compound, functional, remark, Schottky barrier to the conduction band [eV]
monolayer MoSSe (Se side down) on PdTe2, ML-r2SCAN+rVV10 with HSE06 band edges, this method failed a lab check, 1.09